crystal	symmetry	case	method	remark	result
Cu3NbSe4	P-43m	interstitial Nb	ML-r2SCAN+rVV10 with HSE06 band edges	further charges may be stable	(0/-) charge transition level above the VBM 1.92 eV
R3m MoS2(0001) on Fm-3m TaC(100)	-	-	ML-r2SCAN+rVV10	this method failed a lab check	ideal work of separation (W_sep) 0.70 J/m²